Neural-network predictions for known or invented materials

formula; symmetry; method; predicted bandgap [eV]
Li2CaSiSe4; I-42m; ML-HSE06; 2.86
ZnSi5P; C2/m; ML-G0W0 with spin-orbit coupling; 1.01
BaP2S6; R3; ML-GW (G0W0@r²SCAN); 3.87
Cu6Hg3SnGe2S12; I-42m; ML-HSE06; 0.98
B4H14O6P2Sn; P21/c; ML-HSE06; 6.36
rubidium aluminum titanium oxide (RbAlTiO4); P-421m; ML-HSE06; 6.01
AgAuF4 (silver tetrafluoroaurate); I4/mcm; ML-HSE06; 2.66
Sc2TeSe2; Immm; ML-GW (G0W0@r²SCAN); 1.74
Cr2Ge3O12; I-4; ML-HSE06; 3.51
Ru20H24CuN18O8; P-1; ML-HSE06; 0.13
cesium copper scandium oxide (CsCuScO3); P1; ML-DD-RSH-CAM with spin-orbit coupling; 4.81
Ru-Ir-Ga-Sn compound Ru2IrGaSn2; I-42d; ML-HSE06; 0.07
Rb2Al2SeS3; Fmm2; ML-HSE06; 4.26
Hf3Ti5Ge2N8; P4/nmm; ML-HSE06; 0.00
InOTe3; P21/m; ML-HSE06; 0.00
Sr2LaSbO6; P-1; ML-HSE06; 5.40
gallium lanthanum nitride (Ga7LaN8); P3m1; ML-G0W0 with spin-orbit coupling; 2.60
lead titanium oxide (Pb3TiO6); C2/m; ML-HSE06; 1.96
PH4CaCl3; Pmc21; ML-HSE06; 6.57
cesium uranium thallium fluoride (Cs6U3TlF27); I4/mmm; ML-HSE06; 4.36
zinc telluride (ZnTe5); P3221; ML-HSE06; 0.78
ordered Sn0.5Ge0.5S2; I-4; ML-GW (G0W0@r²SCAN); 3.63
Sr2GeSe; Cmcm; ML-HSE06; 0.00
TaTeBr; C2/m; ML-HSE06; 0.09